According to ML-r2SCAN+rVV10, Pm-3m NiAl(110) on P21/c MoO2(100), fit 2 (remark: this method failed a lab check) has a work of separation of 1.62 J/m².

According to ML-HSE06, Sr on Bi's site in SrBi2B4O10 (P-1) (remark: further charges may be stable) has a transition level above valence band (+1/0) of 0.49 eV.